Estimates, from a fitted model

Columns: ML-estimated coefficient of thermal conductivity [W/(m K)]; ML-estimated enthalpy of formation [eV/atom]; ML-estimated volume per atom [Å³]; ML-estimated compression modulus [GPa]
MgBi7P3O19: 1.24, -1.91, 13.88, 74
Na0.75Ag0.16Ti0.04GaTe2: 0.69, -0.62, 29.5, 23
cubic Cd2Sn (No. 225): 38.2, -0.01, 25.6, 46
Mg2.97Y0.03Sb2 (P-3m1): 1.60, -0.50, 26.3, 39
HfBa0.3Eu0.7P (Pnma): 2.67, -1.14, 24.0, 69
trigonal Mn3Sb1.09Bi0.91 (No. 164): 2.43, -0.12, 20.6, 46
ScSiS3: 4.44, -1.50, 21.3, 39
Lu0.6Dy0.4AgGe: 1.74, -0.65, 19.91, 100